A machine-learned model estimated all of the following values to approximate the stated functional; they are not calculations or measurements. Some random noise has been added.

The table lists the estimated HSE06 neutral-state binding energy for the Mo_Zr substitutional defect adjacent to one Na atom in an interstitial position in monoclinic ZrO2 as 3.5 eV.
We report the estimated HSE06 interstitial trapping energy for germanium containing an extra vanadium atom between lattice sites attached to a vacancy decorated with one Te on adjacent substitutional sites (remark: all defects neutral) as 2.9 eV.
In the case of a single Cl interstitial at the buried interface of Yb-covered SiGe(110) (remark: an idealized interface), the interfacial segregation energy from estimated r2SCAN is -5.40 eV.
Result for one Ba atom in place of a host In atom in the first coordination shell of the Si_P substitutional defect in zinc-blende InP, estimated HSE06 level, association energy (energy released on pairing, with all species neutral): about 0.6 eV.
The film-substrate work of separation (including relaxation, with the impurity remaining on the surface where it is more stable) obtained with estimated r2SCAN+rVV10 for the Rh(001)/δ-MoN-type MoN(10-11) interface with F at a dose of 2.3e14 cm^-2 (remark: this method has passed no lab check, and failed one on pairs that react) is about 2.6 J/m2.
Density functional theory with estimated r2SCAN puts the relaxed work of adhesion for the Ni(111)/rutile-type SnO2(100) junction incorporating B at a coverage of 0.54 ML (remark: not checked against measurements) at about 2.6 J/m².
The relaxed interfacial work of separation that estimated r2SCAN+rVV10 assigns to the NiAl(110)/rock salt-type TiC(110) boundary decorated with H at 5.0 atoms per nm² (remark: this method has passed no lab check, and failed one on pairs that react) is 2.67 J/m².
The short answer is that the estimated r2SCAN dopant segregation energy (best interface site relative to the semiconductor interior, negative if the interface is preferred) for the Ti interstitial at the interface that Si(111) forms with YGa6 (relaxed from COD 1523759) (remark: an idealized interface) is about -1.0 eV.
The estimated HSE06 binding energy for a single Cu atom replacing Ge next to one Se atom in place of a host Si atom in SiGe, ordered as zinc blende (the real alloy is random) (remark: all defects neutral) is 2.19 eV.
For an interstitial Ru atom added to the dopant-decorated vacancy As4V in Si (Fd-3m), the interstitial binding energy (relative to the existing neutral cluster and a distant neutral interstitial, positive if bound) at the estimated HSE06 level of theory is about 1.2 eV.
Density functional theory with estimated r2SCAN puts the relaxed separation work (lower of the values for leaving the impurity on the film or on the substrate) for a layer of Cu(111) on a substrate of ZrC(001) (rock salt structure) with 7.5e14 atoms/cm² of Cl sandwiched between them (remark: not checked against measurements) at 0.5 J/m².
